Estimated by a model fitted to DFT

{"formula": "Pm-3m NdCd(110) on Pm-3m NdZn(100)", "xc": "estimated r2SCAN+rVV10", "work of separation (WoS) [J m⁻²]": 2.22}
{"formula": "orthorhombic indium monosulfide (010) on a cubic NbRuSb(110) substrate", "xc": "estimated r2SCAN+rVV10", "work of separation (WoS) [J m⁻²]": 2}
{"formula": "monoclinic Bi2Se3O10(100) on a rhombohedral bismuth selenide (0001) substrate", "xc": "estimated r2SCAN+rVV10", "work of separation (WoS) [J m⁻²]": 0.19}
{"formula": "titanium disilicide (001) (Fddd) on a rhombohedral RbNdS2(10-14) substrate", "xc": "estimated r2SCAN+rVV10", "remark": "this method failed a lab check: work of separation", "work of separation (WoS) [J m⁻²]": 0.82}
{"formula": "cubic aluminum(110) on a hexagonal molybdenum mononitride (11-20) substrate", "xc": "estimated r2SCAN+rVV10", "work of separation (WoS) [J m⁻²]": 3.3}
{"formula": "cubic neodymium monotelluride (100) on a cubic Ta3Al2C(100) substrate", "xc": "estimated r2SCAN+rVV10", "work of separation (WoS) [J m⁻²]": 1.96}
{"formula": "yttrium(0001)/titanium monoboride (101) (FeB structure)", "xc": "estimated r2SCAN+rVV10", "remark": "this method has passed no lab check, and failed one on pairs that react", "interfacial cleavage energy [J m⁻²]": 3.28}
{"formula": "cubic germanium(100) on a tetragonal zinc gallium selenide (001) substrate", "xc": "estimated r2SCAN+rVV10", "work of separation (WoS) [J m⁻²]": 1.55}
{"formula": "cubic lanthanum dihydride (110) on a cubic zinc gallate (110) substrate", "xc": "estimated r2SCAN+rVV10", "remark": "this method failed a lab check: work of separation", "work of separation (WoS) [J m⁻²]": 2.91}
{"formula": "orthorhombic titanium digermanide (111) on a hexagonal Pt2Si3(10-10) substrate", "xc": "estimated r2SCAN+rVV10", "work of separation (WoS) [J m⁻²]": 1.8}
{"formula": "hexagonal scandium monotelluride (10-11) on a cubic gold(100) substrate", "xc": "estimated r2SCAN+rVV10", "work of separation (WoS) [J m⁻²]": 2.61}
{"formula": "orthorhombic Bi2TeO5(100) on a cubic potassium fluoride (100) substrate", "xc": "estimated r2SCAN+rVV10", "work of separation (WoS) [J m⁻²]": 0.44}